Estimates, from a fitted model

Each compound, then its ML-estimated thermal conductivity [W/mK]
Al3O4 | 30.0
Cu3NbS3.72Se0.28 | 3.25
NiGaTe2 | 4.23
Li3VSe4 | 2.07
Ga4S8SeZn3 | 3.94
CeSc3Co2As4 | 2.77
SrRbF3 | 2.37
CdN2Si | 14.3
Bi1.98Cr0.02Te3 | 1.45
Cd0.61Be0.39Te | 2.18
YbMo2Sb2 | 5.6
ZnIn8S13 | 2.35
Co0.06Ni0.94PS3 | 5.6
Cs2MoSe4 | 0.77
LiTl2Br3 | 0.327
Rb0.312Li0.468CoO2 | 3.98